Surrogate-model predictions

Q: What does ML-predicted r²SCAN+rVV10 give for the fcc Rh (111)/orthorhombic CaSO4 (100) interface (remark: this method failed a lab check: work of separation)?
A: The W_sep is 0.57 J/m2.

Task: estimate the ML-predicted r²SCAN+rVV10 result for I4/mmm In(001) on Pnma GdGaO3(100) (remark: this method failed a lab check: work of separation).
Answer: W_sep 0.58 J/m2